A fitted model's guesses

crystal  functional  remark  valence offset (film less substrate) [eV]
Sc2Te3(001) [Fddd]/SbI3(10-11) [R-3] interface  ML-r2SCAN+rVV10 with HSE06 band edges  -  1.53
PbS(100) [Fm-3m]/Gd3BiO3(100) [C2/m] interface  ML-r2SCAN+rVV10 with HSE06 band edges  4f levels left out  -1.51